In place of calculations or measurements, all entries below give a machine-learned model's estimate of what the named method would yield. Some random noise has been added.

In estimated DFT (r2SCAN), the interfacial work of separation associated with an overlayer of Os(0001) on rutile-type TiO<sub>2</sub>(100) with H at 13.3 atoms per nm² at the buried interface (remark: not checked against measurements) is 0.2 J/m².
Note that the estimated r2SCAN+rVV10 work of separation after relaxation for the TiAl(101)/YF<sub>3</sub>(010) boundary decorated with 2/3 ML of Mn (remark: this method failed a lab check: a work of adhesion's change between two substrates) is 0.37 J/m².
The entry for ε-TaN-type TaN(10-11) covered first with 5.0 N atoms per square nanometre and then with Y(0001) (remark: not checked against measurements) records the estimated DFT (r2SCAN) separation energy per unit area (after relaxation, impurity kept on the side that minimizes the energy) as about 2.31 J/m².
This section concerns a film of TiN(001) on C49-type TiSi<sub>2</sub>(001) with 8.4 atoms of Zr per square nanometre at the interface (remark: not checked against measurements), whose interfacial work of separation in estimated DFT (r2SCAN) is 2.02 J/m².
Estimated r2SCAN+rVV10 work of separation after relaxation for an interface holding 0.81 ML of B between W(110) and La<sub>2</sub>SiO<sub>5</sub>(-101) (remark: this method failed a lab check: a work of adhesion's change between two substrates): 1.2 J/m².
[estimated r2SCAN+rVV10] The relaxed work of separation for In(101) on LiNbO<sub>3</sub>(11-20) with a sheet density of 7.9e14 P atoms per cm² where the two meet (remark: this method failed a lab check: a work of adhesion's change between two substrates) is 0.7 J/m².
Estimated r2SCAN+rVV10 predicts the relaxed separation work for Sb(0001) bonded to ZrO2-terminated BaZrO<sub>3</sub>(001) with 2.4 atoms of Cl per square nanometre in between (remark: this method failed a lab check: a work of adhesion's change between two substrates) to be 0.42 J/m².
Turning to the Au(111)/Mo-terminated Mo<sub>2</sub>B(001) interface with 11.4 atoms/nm² of Cl (remark: not checked against measurements), the estimated DFT (r2SCAN) separation energy per unit area (after relaxation, impurity kept on the side that minimizes the energy) amounts to 0.0 J/m².
Estimated DFT (r2SCAN) predicts the relaxed work of separation (impurity left on the energetically preferred surface) for the Mo(110)/SrO-terminated SrTiO<sub>3</sub>(001) interface with 8.2 atoms/nm² of H (remark: not checked against measurements) to be 0.5 J/m².
In estimated DFT (r2SCAN), the separation energy per unit area (after relaxation, impurity kept on the side that minimizes the energy) associated with the W(110)/V-terminated V<sub>3</sub>Si(001) interface after the addition of Ti at 8.0 atoms per nm² (remark: not checked against measurements) is 4.8 J/m².
Turning to Al(111) on Al-terminated AlB<sub>2</sub>(0001) with N at 5.4 atoms per nm² between them (remark: not checked against measurements), the estimated DFT (r2SCAN) work of separation (relaxed separated slabs minus the joined interface, per unit area, with the impurity on its preferred side) amounts to 1.1 J/m².
For reference, the estimated DFT (r2SCAN) separation energy per unit area (after relaxation, impurity kept on the side that minimizes the energy) for the Cu<sub>3</sub>Au(111)/tetragonal zirconia-type ZrO<sub>2</sub>(101) interface with 3.7e14 Cl atoms per square centimetre (remark: not checked against measurements) is 0.07 J/m².
Q: What is the estimated r2SCAN+rVV10 separation energy per unit area (after relaxation, impurity kept on the side that minimizes the energy) for Ag(001) deposited over C at a coverage of 0.89 ML on TiC(001) (remark: this method has passed no lab check, and failed one on pairs that react)? A: 1.99 J/m².
System: GaN(10-10) coated with Bi(0001), with 12.2 atoms/nm² of S at the boundary (remark: not checked against measurements); functional: estimated DFT (r2SCAN); relaxed film-substrate work of separation: 0.0 J/m².
